Approximate values from a learned model (not simulated directly)

Formula & Symmetry & Functional & Remark & Highest-frequency Γ mode without LO–TO splitting [1/cm] \\
\hline
Pb6TeO6F6 & R-3 & ML-DFT (r2SCAN) & without LO-TO splitting & 684 \\
Hf3Ga3B & Fmmm & ML-DFT (r2SCAN) & without LO-TO splitting & 617 \\
Na$_9$TaMn$_2$H$_2$O$_{13}$ & C2 & ML-DFT (r2SCAN) & without LO-TO splitting & 2339 \\
double perovskite La$_2$MnTiO$_6$ & - & ML-r2SCAN+U & without LO-TO splitting & 670 \\
RuP & P213 & ML-r2SCAN0 & without LO-TO splitting & 467 \\
ScIn2N3 & Pmn21 & ML-DFT (r2SCAN) & without LO-TO splitting & 650 \\
In3AlP4 & I-42m & ML-r2SCAN+rVV10 & without LO-TO splitting & 408 \\
BaNd2ZnO5 & Pnma & ML-DFT (r2SCAN) & without LO-TO splitting & 600 \\